Predictions of a model fitted to DFT for known or invented materials:

compound; space group; case; method; remark; result
Y15ScZr16O56; R-3m; at 300 K; ML-r2SCAN meta-GGA; -; isotopically pure lattice thermal conductivity 2.79 W/(m K)
stack of two CuS2Cl monolayers; -; -; ML-r²SCAN+rVV10; this method failed a lab check; work of separation 0.273 J/m²
Rh(001)–pseudobrookite-structured Ta3N5(110) interface; -; -; ML-r²SCAN+rVV10; this method failed a lab check; work of separation 2.57 J/m²
CdLa2Mn3O9; P-3c1; -; ML-HSE06 hybrid DFT; -; predicted band gap 0.00 eV